Values estimated by a neural network for possibly hypothetical materials (not simulated directly):

ML-r2SCAN meta-GGA run on Ba3Ag3Au (C2/m, No. 12) finished: rms Fermi velocity = 3.78 ×10⁵ m/s